Task: estimate the ML-r²SCAN+D3 result for As50S43Se7 glass (remark: a learned potential made the glass).
Answer: form. energy -0.03 eV/atom

Q: What does ML-r2SCAN give for triclinic CaPd7Au4 (P-1, triclinic)?
A: The predicted band gap E_g is 0.00 eV.

Task: estimate the ML-r²SCAN+rVV10 with HSE06 band edges result for F-43m GaSb(110) on P63/mmc MoSe2(0001).
Answer: valence band offset (GaSb relative to MoSe2) 0.66 eV

Q: What does ML-r2SCAN give for Y/Te site exchange in hexagonal Y10Bi3Te3 (P-62m, hexagonal) (charge: 0)?
A: The E_f (close antisite pair) is 2.77 eV.

Q: What does ML-HSE06 give for orthorhombic Ca3O2Cl (Pnma, orthorhombic)?
A: The predicted band gap E_g is 0.05 eV.

Task: estimate the ML-r2SCAN result for rhombohedral MnCu3 (R-3c, rhombohedral).
Answer: B_0 134 GPa

Q: What does ML-r2SCAN give for Cr/Ti site exchange in orthorhombic TiCrAs (Pnma, orthorhombic) (charge: 0)?
A: The E_f (close antisite pair) is 1.40 eV.

Task: estimate the ML-r²SCAN+rVV10 with HSE06 band edges result for tetragonal Ag2ZnSnS4(001)/orthorhombic CaSnO3(001).
Answer: valence band offset (Ag2ZnSnS4 relative to CaSnO3) 2.25 eV